A fitted model's guesses for possibly hypothetical materials (not first-principles results).

ML-r2SCAN+rVV10 run on orthorhombic yttrium copper sulfide (Y6CuS4) in Cmcm, (Y_S + S_Y) defect complex, charge: 0 finished: site-exchange energy for two neighboring atoms = 5.66 eV